## a-Al$_{0.6}$La$_{0.25}$Ti$_{0.15}$O$_{1.57}$
ML-DFT (r2SCAN) results
remark: a learned potential made the glass
static dielectric constant: 14.9

## a-Zr$_{0.64}$Si$_{0.19}$Nb$_{0.17}$O$_{2.08}$
ML-DFT (r2SCAN) results
remark: a learned potential made the glass
static dielectric constant: 18.4

## amorphous Si60Zn20Sn20 oxide
ML-DFT (r2SCAN) results
remark: a learned potential made the glass
static dielectric constant: 6.77

## amorphous B82Si18 oxide
ML-DFT (r2SCAN) results
remark: a learned potential made the glass
static dielectric constant: 3.64

## amorphous strontium tantalum oxynitride (Sr$_{0.62}$Ta$_{0.38}$O$_{0.974}$N$_{0.398}$)
ML-DFT (r2SCAN) results
remark: a learned potential made the glass
static dielectric constant: 14.0

## amorphous Si93Zr7 oxynitride with 90% N
ML-DFT (r2SCAN) results
remark: a learned potential made the glass
static dielectric constant: 9.3

## amorphous Hf76Si18B6 oxide
ML-DFT (r2SCAN) results
remark: a learned potential made the glass
static dielectric constant: 14.6

## a-Te$_{0.39}$Se$_{0.36}$As$_{0.14}$Ge$_{0.11}$
ML-DFT (r2SCAN) results
remark: a learned potential made the glass
static dielectric constant: 16.6

## amorphous Nb73Ta24Si3 oxide
ML-DFT (r2SCAN) results
remark: a learned potential made the glass
static dielectric constant: 21.8

## a-BCNH (atomic ratio B:C:N:H = 56:27:12:5, density 2.817 g/cm³)
ML-DFT (r2SCAN) results
remark: a learned potential made the glass
static dielectric constant: 12.9

## amorphous Hf63Bi19Si18 oxide
ML-DFT (r2SCAN) results
remark: a learned potential made the glass
static dielectric constant: 17.0

## amorphous In31Nb27Sn23Hf19 oxide
ML-DFT (r2SCAN) results
remark: a learned potential made the glass
static dielectric constant: 17.8

## a-Se$_{0.56}$Ga$_{0.27}$Te$_{0.17}$
ML-DFT (r2SCAN) results
remark: a learned potential made the glass
static dielectric constant: 15.7

## a-B$_{0.68}$Lu$_{0.32}$O$_{x}$
ML-DFT (r2SCAN) results
remark: a learned potential made the glass
static dielectric constant: 7.5

## amorphous Ta96Nb4 oxide
ML-DFT (r2SCAN) results
remark: a learned potential made the glass
static dielectric constant: 19.7

## a-Zn$_{0.47}$Ge$_{0.37}$In$_{0.16}$O$_{1.45}$
ML-DFT (r2SCAN) results
remark: a learned potential made the glass
static dielectric constant: 11.6

## a-Nb$_{0.71}$Ge$_{0.29}$O$_{2.35}$
ML-DFT (r2SCAN) results
remark: a learned potential made the glass
static dielectric constant: 15.7

## a-Sr$_{0.35}$Ti$_{0.33}$Hf$_{0.2}$Mg$_{0.12}$O$_{1.53}$
ML-DFT (r2SCAN) results
remark: a learned potential made the glass
static dielectric constant: 16.2

## amorphous boron aluminum oxynitride (B$_{0.57}$Al$_{0.43}$O$_{0.947}$N$_{0.368}$)
ML-DFT (r2SCAN) results
remark: a learned potential made the glass
static dielectric constant: 6.39

## amorphous Hf89Bi7Al4 oxynitride with 32% N
ML-DFT (r2SCAN) results
remark: a learned potential made the glass
static dielectric constant: 23.4

## B0.49La0.33Zr0.18Ox glass
ML-DFT (r2SCAN) results
remark: a learned potential made the glass
static dielectric constant: 14.6

## a-Ca$_{0.94}$Sn$_{0.06}$O$_{x}$
ML-DFT (r2SCAN) results
remark: a learned potential made the glass
static dielectric constant: 13.8

## amorphous Ta83Y17 oxide
ML-DFT (r2SCAN) results
remark: a learned potential made the glass
static dielectric constant: 18.7

## amorphous Sr60Ti31H5N4 at 2.048 g/cm³
ML-DFT (r2SCAN) results
remark: a learned potential made the glass
static dielectric constant: 13.7